Task: estimate the ML-r²SCAN+rVV10 result for Os(0001) on Ta-ended TaN(0001) (ε-TaN structure) (remark: this method failed a lab check).
Answer: ideal work of separation 6.59 J m-2

Q: What does ML-r2SCAN give for the ThNi2Pt3 (0001) surface in P6/mmm?
A: The vacuum work function is 4.46 eV.

Q: What does ML-r2SCAN give for amorphous silicon magnesium strontium oxide (Mg/(Si+Mg+Sr) = 0.29, Sr/(Si+Mg+Sr) = 0.24) (remark: a learned potential made the glass)?
A: The formation energy per atom is -3.06 eV per atom.

Q: What does ML-r²SCAN+rVV10 with HSE06 band edges give for cubic ZnSe2 (110) with a tetragonal Zr2Ni (101) overlayer (remark: this method failed a lab check)?
A: The electron barrier height is 0.71 eV.

Q: What does ML-r²SCAN with HSE06's shift give for amorphous Si45Ga21Se34 (remark: a learned potential made the glass; this method failed a lab check)?
A: The estimated Tauc band gap is 1.34 eV.

Task: estimate the ML-r2SCAN result for an isolated Si solute atom in Ti in P63/mmc.
Answer: impurity solution energy relative to its pure element -1.37 eV

Task: estimate the ML-r2SCAN result for Be2ThO4 in I-42d (temperature: 300).
Answer: direction-averaged phonon thermal conductivity of the isotopically pure crystal at 300 K from the Boltzmann transport equation with r2SCAN 9.2 W m⁻¹ K⁻¹

Q: What does ML-r2SCAN give for Be3Ni5PdPt3 in C2/m?
A: The compression modulus is 211 GPa.

Task: estimate the ML-r²SCAN+rVV10 result for BeP4 in Cmcm.
Answer: direction-averaged phonon thermal conductivity of the isotopically pure crystal at 300 K from the Boltzmann transport equation with r2SCAN 46 W m⁻¹ K⁻¹

Q: What does ML-r2SCAN give for amorphous Sb26Te22Se52 (remark: a learned potential made the glass)?
A: The static dielectric constant ε0 is 29.7.

Task: estimate the ML-r2SCAN result for RbSn in P4/mmm.
Answer: estimated energy band gap 0.72 eV

Task: estimate the ML-r2SCAN result for Cu13P2 in P-1.
Answer: modulus of elasticity in shear 40.6 GPa

Q: What does ML-r2SCAN give for ScNb3Cu8 in P3m1?
A: The intraband plasma frequency is 2.95 eV.

Task: estimate the ML-r²SCAN+rVV10 result for a L12 VIr3 (100)/cubic ZnGa2O4 (100) stack (remark: this method failed a lab check).
Answer: ideal work of separation 3.38 J m-2

Q: What does ML-r²SCAN+rVV10 with HSE06 band edges give for a Zn (0001) coating on SrO (001)?
A: The electron barrier height is 2.18 eV.

Q: What does ML-r²SCAN+rVV10 give for the AsO(NO3)3 (11-1) surface in P21/c?
A: The specific surface energy is 0.16 J m-2.